Machine-learning estimates, not calculations

Fm-3m Pt(111) on Pnma Pt2Ge3(100) by ML-estimated r2SCAN+rVV10 → work of separation 3.66 J/m²
Fm-3m ZrB12(100) on Fm-3m ZrN(100) by ML-estimated r2SCAN+rVV10 → work of separation 2.75 J/m²
Pmn21 Ag3PS4(010) on I-42d CuGaSe2(101) by ML-estimated r2SCAN+rVV10 → work of separation 0.36 J/m²
Pnnm CaBr2(110) on R-3c Al2O3(11-23) by ML-estimated r2SCAN+rVV10 → work of separation 0.9 J/m²
R-3m Sb(0001) on P63/mmc WS2(0001) by ML-estimated r2SCAN+rVV10 (remark: this method failed a lab check: work of separation) → work of separation 0.27 J/m²
P42/mnm Ti2N(110) on Fm-3m Au(100) by ML-estimated r2SCAN+rVV10 → work of separation 4.42 J/m²
Tl(0001) on SrO(001) (rock salt structure) by ML-estimated r2SCAN+rVV10 (remark: this method failed a lab check: a work of adhesion's change between two substrates) → work of separation 0.56 J/m²
F-43m GaP(110) on P4/nmm BiOCl(001) by ML-estimated r2SCAN+rVV10 → work of separation 0.18 J/m²
P63/mmc Os(10-11) on I4/mcm TiSb2(110) by ML-estimated r2SCAN+rVV10 → work of separation 4.26 J/m²
I4/mmm TaNi2(001) on P-3m1 CaZn2As2(10-11) by ML-estimated r2SCAN+rVV10 (remark: this method failed a lab check: work of separation) → work of separation 1.95 J/m²
Fm-3m Ag(100) on Pnma CaSnO3(010) by ML-estimated r2SCAN+rVV10 (remark: this method failed a lab check: work of separation) → work of separation 1.26 J/m²
Pmmn CuTe(001) on Fm-3m Ni(100) by ML-estimated r2SCAN+rVV10 → work of separation 1.71 J/m²
Pnma IrSi(011) on P63/mmc Co(0001) by ML-estimated r2SCAN+rVV10 → work of separation 3.64 J/m²
P63/mmc Hf(10-10) on P63/mmc Os(0001) by ML-estimated r2SCAN+rVV10 → work of separation 5.27 J/m²
Pm-3m TiRu(110) on P42/mnm MgF2(110) by ML-estimated r2SCAN+rVV10 (remark: this method failed a lab check: work of separation) → work of separation 0.94 J/m²
Pnnm NiSb2(010) on Pm-3m VTc(110) by ML-estimated r2SCAN+rVV10 → work of separation 2.43 J/m²
Pm-3m TmIn3(100) on Fm-3m CoSi2(111) by ML-estimated r2SCAN+rVV10 → work of separation 2.44 J/m²
P63/mmc MoSe2(0001) on P4/nbm BaAl2Te4(100) by ML-estimated r2SCAN+rVV10 → work of separation 0.17 J/m²
P63/mmc Be(0001) on I4/mcm CsN3(100) by ML-estimated r2SCAN+rVV10 (remark: this method failed a lab check: work of separation) → work of separation 0.62 J/m²
P63/mmc Cr2AlC(0001) on I4/mcm Ba3SiO5(110) by ML-estimated r2SCAN+rVV10 (remark: this method failed a lab check: work of separation) → work of separation 1.67 J/m²
R-3m CuRhO2(10-14) on P42/nmc HfO2(101) by ML-estimated r2SCAN+rVV10 → work of separation 1.26 J/m²
P6/mmm FeSn(10-10) on P-3m1 CaCd2As2(10-11) by ML-estimated r2SCAN+rVV10 (remark: this method failed a lab check: work of separation) → work of separation 0.84 J/m²
Pm-3m ZrIr3(111) on Fm-3m CoSi2(111) by ML-estimated r2SCAN+rVV10 → work of separation 4.21 J/m²
Fm-3m Al(110) on P-3m1 PtTe2(0001) by ML-estimated r2SCAN+rVV10 → work of separation 0.76 J/m²
Fm-3m PbSe(100) on F-43m YNiSb(100) by ML-estimated r2SCAN+rVV10 → work of separation 1.68 J/m²
P-3m1 Sc2C(01-11) on Pnnm CuSe2(001) by ML-estimated r2SCAN+rVV10 → work of separation 3.09 J/m²
Re(0001)/WC-terminated W2C(110) (ζ-Fe2N type) stack by ML-estimated r2SCAN+rVV10 (remark: this method has passed no lab check, and failed one on pairs that react) → work of separation 5 J/m²
F-43m InAs(100) on Pca21 PtGeSe(100) by ML-estimated r2SCAN+rVV10 → work of separation 1.29 J/m²
C2/m AlNbO4(001) on Fm-3m GeTe(111) by ML-estimated r2SCAN+rVV10 → work of separation 0.35 J/m²
Im-3m V(110) on P-31c Ti6O(10-10) by ML-estimated r2SCAN+rVV10 → work of separation 4.22 J/m²
Cmcm YSi(111) on C2/m Al2O3(100) by ML-estimated r2SCAN+rVV10 (remark: this method failed a lab check: work of separation) → work of separation 0.59 J/m²
P6/mmm NdGa2(10-12) on I4/mcm Zr2Ni(101) by ML-estimated r2SCAN+rVV10 → work of separation 2.89 J/m²